Predictions of a model fitted to DFT for known or invented materials:

crystalline Y/Al₂O₃, with 7 O/nm² at the interface / ML-DFT-r2SCAN (remark: a learned potential made the glass) / rigid work of separation 3.25 J/m2
a-SiBOxNy (Si:B = 87:13, O:N = 29:71) / ML-r2SCAN+rVV10 (remark: a learned potential made the glass) / mass density 2.80 g/cc